Estimates, from a fitted model

For each compound: ML-estimated melting point [kelvin]; ML-estimated formation enthalpy [eV per atom]; ML-estimated θ_D [K]
Mg2Sc4CdS9: 1737 -1.89 344
I2O7: 465 -0.14 275
Sr2As: 1629 -1.04 232
SnCd2: 522 -0.01 176
PbSe0.2S0.8: 1313 -0.50 181
ZnO0.99P0.01: 2141 -1.82 427
CdInGaTe4 (I-42m, tetragonal): 1046 -0.45 176
NbNiSi: 2049 -0.71 476
Li8MnO6: 1448 -2.07 768
LiIn0.1Ga0.9Se2: 1140 -1.04 256
Dy26Fe8Pb9: 1353 -0.46 190
Cu3Mo5: 1703 0.07 416
CuSiF6: 753 -2.85 364
La2Pb: 1717 -0.64 168
Mg2GaSiN: 1159 -0.45 478
ScSn4: 913 -0.38 233